Machine-learning estimates, not calculations

formula; method; remark; result
cotunnite-type BaH₂ (100) covered by tetragonal BaWO₄ (001); ML-predicted r²SCAN+rVV10; -; work of separation (WoS) 0.78 J/m^2
CsCl-type HoMg (100) covered by CrSi2-type TaGe₂ (101̄1); ML-predicted r²SCAN+rVV10; -; work of separation (WoS) 3.04 J/m^2
F-43m SiC(111)A on Fm-3m Cs2SnCl6(111); ML-predicted r²SCAN+rVV10; -; work of separation (WoS) 0.94 J/m^2
Pnma Fe3C(110) on R-3m KSmS2(10-14); ML-predicted r²SCAN+rVV10; this method failed a lab check: work of separation; work of separation (WoS) 1.46 J/m^2
γ-Sr₂GeSe₄ (100) covered by cubic FeSi (110); ML-predicted r²SCAN+rVV10; -; work of separation (WoS) 0.89 J/m^2
cubic AcH₂ (111) covered by D88 Ti₅Si₃ (0001); ML-predicted r²SCAN+rVV10; -; work of separation (WoS) 2.41 J/m^2
β-Co (111) covered by cubic CoGa (111); ML-predicted r²SCAN+rVV10; -; work of separation (WoS) 4.02 J/m^2
P-6m2 ZrTe(10-10) on R-3m KTbS2(10-11); ML-predicted r²SCAN+rVV10; this method failed a lab check: work of separation; work of separation (WoS) 0.22 J/m^2
film of RuAl (110) on Ta₂Si (112) (CuAl2 structure); ML-predicted r²SCAN+rVV10; this method has passed no lab check, and failed one on pairs that react; interfacial cleavage energy 4.23 J/m^2
cubic Rb₂S (111) covered by hexagonal La₁₀Si₈O₃ (101̄0); ML-predicted r²SCAN+rVV10; this method failed a lab check: work of separation; work of separation (WoS) 0.53 J/m^2
I41/amd WB(001) on P63/mmc CuS(0001); ML-predicted r²SCAN+rVV10; -; work of separation (WoS) 2.22 J/m^2
P21 HfZrO4(001) [ferroelectric hafnia (100)] on P-3m1 MgI2(0001); ML-predicted r²SCAN+rVV10; -; work of separation (WoS) 0.32 J/m^2
film of NiAl (110) on Re-ended ReB₂ (0001) (rhenium diboride structure); ML-predicted r²SCAN+rVV10; this method has passed no lab check, and failed one on pairs that react; interfacial cleavage energy 4.49 J/m^2
orthorhombic P₂O₅ (100) covered by perovskite Ti₃AlN (110); ML-predicted r²SCAN+rVV10; this method failed a lab check: work of separation; work of separation (WoS) 3.44 J/m^2
Fm-3m InTe(110) on I4/mmm TiH2(101); ML-predicted r²SCAN+rVV10; -; work of separation (WoS) 1 J/m^2
orthorhombic RbO (011) covered by tetragonal Ta₅Si₃ (211); ML-predicted r²SCAN+rVV10; this method failed a lab check: work of separation; work of separation (WoS) 0.91 J/m^2